Surrogate-model predictions

Within estimated r²SCAN+rVV10, HfRu(110) on a SrSe(100) substrate (remark: this method failed a lab check: work of separation) is found to have an interfacial work of separation of 1.11 J m⁻². Ag(111)/Ti-terminated orthorhombic perovskite-type CaTiO3(010) was studied in estimated r²SCAN+rVV10 (remark: this method failed a lab check: a work of adhesion's change between two substrates), where its interfacial work of separation equals 0.8 J m⁻². P4/mmm FePt(101) on Pm-3m CoGa(111) was studied in estimated r²SCAN+rVV10, where its interfacial work of separation equals 3.72 J m⁻². Within estimated r²SCAN+rVV10, Cu(111)/W5Si3-type Mo5Si3(101) (remark: this method has passed no lab check, and failed one on pairs that react) is found to have an interfacial work of separation of 3.43 J m⁻².